Estimates for ideal, clean interfaces

According to ML-estimated r²SCAN+rVV10, an Au(111)/LaInO3(100) stack (remark: this method failed a lab check: a work of adhesion's change between two substrates) has an interface separation energy of 0.9 J/m².
At the ML-estimated r²SCAN+rVV10 level, hexagonal Be(0001) deposited on cubic TiW(100) [bcc (100)] shows a work of separation per unit area of 3.5 J/m².
According to ML-estimated r²SCAN+rVV10, hexagonal MoC(10-10) deposited on orthorhombic ScGe2(021) has a work of separation per unit area of 2.8 J/m².
According to ML-estimated r²SCAN+rVV10, tetragonal Nb3Si(100) deposited on W(100) (Im-3m) has a work of separation per unit area of 5.5 J/m².